# A fitted model's guesses for possibly hypothetical materials (not first-principles results)

We ran ML-r2SCAN+U, with HSE06's ε∞ on orthorhombic Sr7HgCu16O24 in Pmmm and found that its static dielectric constant κ is 12.
We ran ML-HSEsol on AgCuI2 in C2/c and found that its static dielectric constant κ is 7.
When TeSnO3 in R-3 is calculated with ML-r2SCAN and r2SCAN+rVV10, the static dielectric constant κ is 12.
We ran ML-r2SCAN and r2SCAN+rVV10 on tetragonal CsInS2 in I4/mcm and found that its static dielectric constant κ is 8.
When orthorhombic calcium niobium oxynitride in Pmc21 is calculated with ML-r2SCAN, the static dielectric constant κ is 56.
We ran ML-r2SCAN on tetragonal CaZr(VO4)2 in I-4m2 and found that its static dielectric constant κ is 16.
When Ag8Al7SbO16 in P1 is calculated with ML-r2SCAN and r2SCAN+rVV10, the static dielectric constant κ is 10.
When orthorhombic SrTa6O16 in Amm2 is calculated with ML-r2SCAN and HSE06, the static dielectric constant κ is 67.
We ran ML-r2SCAN and r2SCAN+rVV10 on AsP3Te6 in R-3m and found that its static dielectric constant κ is 48.
When monoclinic Sr2BaO3 in C2/c is calculated with ML-r2SCAN, the static dielectric constant κ is 24.
We ran ML-r2SCAN and PBEsol+U on orthorhombic Li8P2Se in Immm and found that its static dielectric constant κ is 15.
We ran ML-r2SCANh on Ba3Cu2O5 in Pmmn and found that its static dielectric constant κ is 15.
When trigonal AgAuSc2O4 in P-3m1 is calculated with ML-r2SCAN+D4, the static dielectric constant κ is 13.
We ran ML-r2SCAN on triclinic Bi6MgO4(AsO4)4 in P-1 and found that its static dielectric constant κ is 30.
When BaCaY4O8 in Pmc21 is calculated with ML-r2SCAN, the static dielectric constant κ is 20.
We ran ML-r2SCAN and HSE06 on orthorhombic Rb2SOF4 in Fdd2 and found that its static dielectric constant κ is 5.3.
We ran ML-r2SCAN on tetragonal MgAl2SiP4 in I-4 and found that its static dielectric constant κ is 10.
When NaZnAsS4 in I4/mcm is calculated with ML-r2SCAN, the static dielectric constant κ is 10.
We ran ML-r2SCANh on cubic cesium metaphosphate in P213 and found that its static dielectric constant κ is 5.7.
We ran ML-HSE06 on orthorhombic Ba3BeO3(O2) in Pmma and found that its static dielectric constant κ is 20.
We ran ML-r2SCAN on CaZr4(AsO4)6 in R-3 and found that its static dielectric constant κ is 10.
We ran ML-r2SCAN on triclinic RaTi6O13 in P-1 and found that its static dielectric constant κ is 47.
We ran ML-r2SCAN on orthorhombic RhAsO4 in Imma and found that its static dielectric constant κ is 8.
We ran ML-r2SCANh on monoclinic Cs3Tl2Fe3Se2O13 in C2 and found that its static dielectric constant κ is 12.